Estimates, from a fitted model

Columns: ML-estimated band gap [eV]; ML-estimated Debye temperature [kelvin]; ML-estimated thermal conductivity k [W/mK]
CsCd0.2Ca0.8Cl3: 6.8 210 0.81
Al3.2Fe0.8SiC4: 2.0 782 11.9
Ca2Nb1.9P0.1O7: 4.0 508 1.56
Ba2SiTe1.8S0.2Se2: 2.1 168 0.65
BaFe1.98Sn0.02S3: 0.18 247 1.62
SnAg2Te3: 0.23 144 0.57
DyTlSe2: 1.5 181 1.07
AgSr2InTe4: 1.2 177 0.61
CdSc2S3.9Se0.1: 2.2 303 3.30
Cs0.92K0.08YCdSe3: 2.5 172 0.83
Lu2MoO5: 1.0 417 3.74
Zn0.8Cd0.2Sc2Se4: 1.4 256 2.14
BaCsSbS4: 2.7 159 0.76
Ti4Pr2SrBa2O14: 3.4 466 1.53
As0.83P0.17: 0.29 242 6.3
Sr2ZrSn0.9Ti0.1O6: 4.1 512 3.77
ZnTeSe2: 1.3 194 1.23
AgSnPSe4: 1.7 163 0.55
Tl2Fe8S15: 0.73 283 3.41
BeSbPbS2.18Se0.82: 1.4 215 0.66
Zr0.78Ti0.22O2: 3.9 563 3.13
FeSi3Br15: 2.7 122 0.94
CuCs2IBr7: 1.4 112 0.460
Sn2Ag3Zr3Rb3S11: 1.7 230 0.57
GaCd2CuSe4: 1.4 216 2.75
ZrTe0.1Se1.9: 0.9 220 4.00
rhombohedral Ba3YSc0.25La0.75S6 (space group R-3c): 2.7 254 0.83
Ag2ZnGeS4: 2.5 254 0.74
GaGeSe3: 1.9 205 1.88
SnAlAsSe: 1.0 227 4.66
Rb0.4Li0.6AsF6: 7.6 234 1.83
SnLi2Br3Cl3: 3.1 172 0.89